Properties predicted by machine learning (not calculations):

Rh-Au compound RhAu2 [R-3m, rhombohedral] by ML-r²SCAN -> imaginary part of the dielectric constant at a wavelength of 633 nm 20.8
Sn2Al2GaNiSc3 [Amm2, orthorhombic] by ML-r²SCAN -> imaginary part of the dielectric constant at a wavelength of 633 nm 21.4
Sc3RuZn2 [P4/mmm] by ML-r²SCAN -> imaginary part of the dielectric constant at a wavelength of 633 nm 17.8
tantalum niobium germanide Ta2NbGe9 [Pmmm, orthorhombic] by ML-r²SCAN -> imaginary part of the dielectric constant at a wavelength of 633 nm 29.8
thallium bismuth tin sulfide TlBiSn2S4 [P2/m, monoclinic] by ML-r²SCAN -> imaginary part of the dielectric constant at a wavelength of 633 nm 21.6
Mn8Sb3MoPW3 [I4mm, tetragonal] by ML-r²SCAN -> imaginary part of the dielectric constant at a wavelength of 633 nm 25.6
titanium chloride Ti2Cl3 [P21/m, monoclinic] by ML-r²SCAN -> imaginary part of the dielectric constant at a wavelength of 633 nm 4.9
YTiGa8Fe2 [Immm] by ML-r²SCAN -> imaginary part of the dielectric constant at a wavelength of 633 nm 26.8
platinum gold silicide PtAuSi4 [P4/mmm, tetragonal] by ML-r²SCAN -> imaginary part of the dielectric constant at a wavelength of 633 nm 12.9
Mg2O3Al [P63/mmc, hexagonal] by ML-r²SCAN -> imaginary part of the dielectric constant at a wavelength of 633 nm 2.1
Ba4GaCu2Ge10Au3 [P-4m2] by ML-r²SCAN -> imaginary part of the dielectric constant at a wavelength of 633 nm 16.7
Sc-Pd-Sn compound Sc3Pd2Sn4 [C2/m, monoclinic] by ML-r²SCAN -> imaginary part of the dielectric constant at a wavelength of 633 nm 19.8
La-Rh-Sn compound La2Rh2Sn [P4/mbm, tetragonal] by ML-r²SCAN -> imaginary part of the dielectric constant at a wavelength of 633 nm 21.9
strontium titanium gallium silicide Sr2Ti2GaSi [Imm2, orthorhombic] by ML-r²SCAN -> imaginary part of the dielectric constant at a wavelength of 633 nm 15.7
Ba8PtAs2 [P-3] by ML-r²SCAN -> imaginary part of the dielectric constant at a wavelength of 633 nm 6.5
ZrTiSc2 [P4/mmm] by ML-r²SCAN -> imaginary part of the dielectric constant at a wavelength of 633 nm 16.6